Surrogate-model predictions for known or invented materials (not calculations)

Calculations on the Si<sub>0.625</sub>Ge<sub>0.3125</sub>Sn<sub>0.0625</sub>/Si<sub>0.5625</sub>Ge<sub>0.4375</sub> heterojunction (substrate: Si<sub>0.375</sub>Ge<sub>0.625</sub>(001)) with ML-HSE06 with spin–orbit coupling (remark: this method failed a lab check) yield a valence band offset of Si<sub>0.625</sub>Ge<sub>0.3125</sub>Sn<sub>0.0625</sub> with respect to Si<sub>0.5625</sub>Ge<sub>0.4375</sub> of 0.02 eV.

Calculations on the In<sub>0.375</sub>Ga<sub>0.625</sub>As<sub>0.4375</sub>Sb<sub>0.5625</sub>/In<sub>0.5625</sub>Al<sub>0.4375</sub>As heterojunction (substrate: InAs<sub>0.9375</sub>P<sub>0.0625</sub>(001)) with ML-HSE06 with spin–orbit coupling (remark: this method failed a lab check) yield a valence band offset of In<sub>0.375</sub>Ga<sub>0.625</sub>As<sub>0.4375</sub>Sb<sub>0.5625</sub> with respect to In<sub>0.5625</sub>Al<sub>0.4375</sub>As of 0.53 eV.

Calculations on the In<sub>0.125</sub>Al<sub>0.6875</sub>Ga<sub>0.1875</sub>N/In<sub>0.125</sub>Al<sub>0.75</sub>Ga<sub>0.125</sub>N heterojunction (substrate: GaN(0001)) with ML-HSE06 with spin–orbit coupling (remark: this method failed a lab check) yield a valence band offset of In<sub>0.125</sub>Al<sub>0.6875</sub>Ga<sub>0.1875</sub>N with respect to In<sub>0.125</sub>Al<sub>0.75</sub>Ga<sub>0.125</sub>N of 0.03 eV.

Calculations on the Si<sub>0.625</sub>Ge<sub>0.375</sub>/Si<sub>0.71875</sub>Ge<sub>0.28125</sub> heterojunction (substrate: GaAs(001)) with ML-HSE06 with spin–orbit coupling (remark: this method failed a lab check) yield a valence band offset of Si<sub>0.625</sub>Ge<sub>0.375</sub> with respect to Si<sub>0.71875</sub>Ge<sub>0.28125</sub> of 0.06 eV.